A fitted model's guesses for real and hypothetical materials

Task: estimate the ML-r2SCAN+rVV10 result for amorphous C68W32 at 2.646 g/cm³ (remark: a learned potential made the glass).
Answer: formation energy per atom 0.49 eV/atom